Estimates for ideal, clean interfaces

TbZn (100) on top of W2C (111); ML-estimated r2SCAN+rVV10; ideal work of separation 4.1 J/m²
SrRuO3 (100) on top of Gd2BiO2 (001); ML-estimated r2SCAN+rVV10; ideal work of separation 3.4 J/m²
P4/mmm PdHg(101) on P6/mmm YCu5(10-10); ML-estimated r2SCAN+rVV10; ideal work of separation 2.7 J/m²
ThIr5 (10-10) on top of InF3 (01-12); ML-estimated r2SCAN+rVV10 (remark: this method failed a lab check: work of separation); ideal work of separation 2.5 J/m²
LaCuO3 (01-12) on top of Pt2Ge (10-10); ML-estimated r2SCAN+rVV10; ideal work of separation 2.6 J/m²
Co2AlSi2 (01-11) on top of BeTe (110); ML-estimated r2SCAN+rVV10 (remark: this method failed a lab check: work of separation); ideal work of separation 0.9 J/m²
Im-3m V(110) on R-3m KPrO2(10-14); ML-estimated r2SCAN+rVV10 (remark: this method failed a lab check: work of separation); ideal work of separation 1 J/m²
Sc3InN (100) on top of CuAlS2 (110); ML-estimated r2SCAN+rVV10 (remark: this method failed a lab check: work of separation); ideal work of separation 1.7 J/m²
NdMg2 (111) on top of PrAlO3 (0001); ML-estimated r2SCAN+rVV10 (remark: this method failed a lab check: work of separation); ideal work of separation 1.6 J/m²
Fm-3m K2O(110) on C2/m BaBiO3(010); ML-estimated r2SCAN+rVV10; ideal work of separation 0.7 J/m²
TaN (10-10) (P-6m2) on top of HgPo (100); ML-estimated r2SCAN+rVV10; ideal work of separation 0.7 J/m²
Na (111) on top of Ti3AlN (110); ML-estimated r2SCAN+rVV10; ideal work of separation 1.2 J/m²
P4/mmm NbRu(101) on C2/m TaAs2(20-1); ML-estimated r2SCAN+rVV10; ideal work of separation 3.3 J/m²
P63/mmc Ti2InN(0001) on Pnma GeSe(001); ML-estimated r2SCAN+rVV10 (remark: this method failed a lab check: work of separation); ideal work of separation 2.9 J/m²
LaNi2 (110) on top of TiAl (101); ML-estimated r2SCAN+rVV10; ideal work of separation 3.1 J/m²
WSi2 (001) on top of ThTe (110); ML-estimated r2SCAN+rVV10; ideal work of separation 2.6 J/m²
LuMg (100) on top of Al2Ge2O7 (100); ML-estimated r2SCAN+rVV10 (remark: this method failed a lab check: work of separation); ideal work of separation 4.1 J/m²
Fd-3m YIr2(111) on P-3m1 BaMg2Sb2(0001); ML-estimated r2SCAN+rVV10 (remark: this method failed a lab check: work of separation); ideal work of separation 2.5 J/m²
Co2MnGe (110) on top of Sn (100); ML-estimated r2SCAN+rVV10; ideal work of separation 2.3 J/m²
P-6m2 TaN(10-10) on Pm-3m YB6(110); ML-estimated r2SCAN+rVV10; ideal work of separation 3 J/m²
Y(0001) on Al-ended V2AlC(0001) (211 MAX structure); ML-estimated r2SCAN+rVV10 (remark: this method has passed no lab check, and failed one on pairs that react); ideal work of separation 2.8 J/m²
Nb (110) on top of Pt (100); ML-estimated r2SCAN+rVV10; ideal work of separation 6.5 J/m²
Co2MnSi (111) on top of TiAl3 (112); ML-estimated r2SCAN+rVV10; ideal work of separation 3.9 J/m²
Fm-3m ScSe(100) on Im-3m W(110); ML-estimated r2SCAN+rVV10; ideal work of separation 2 J/m²
LaOS (110) on top of La2O2S (0001); ML-estimated r2SCAN+rVV10; ideal work of separation 0.8 J/m²
PtTe (0001) on top of Ti (10-11); ML-estimated r2SCAN+rVV10; ideal work of separation 2.5 J/m²
P6/mmm BaAg5(10-10) on P6/mmm NbB2(10-11); ML-estimated r2SCAN+rVV10; ideal work of separation 1.7 J/m²
Cu2HgGeS4 (001) on top of tetragonal GeO2 (100); ML-estimated r2SCAN+rVV10; ideal work of separation 0.3 J/m²
LiAlSi (110) on top of ZnTe (110); ML-estimated r2SCAN+rVV10; ideal work of separation 1.3 J/m²
ThOS (001) on top of SrHCl (001); ML-estimated r2SCAN+rVV10; ideal work of separation 0.9 J/m²
InNbO4 (110) on top of InGaAs2 (100) [zincblende (110)]; ML-estimated r2SCAN+rVV10; ideal work of separation 0.7 J/m²
K2S3 (010) on top of LuNbO4 (010); ML-estimated r2SCAN+rVV10; ideal work of separation 0.6 J/m²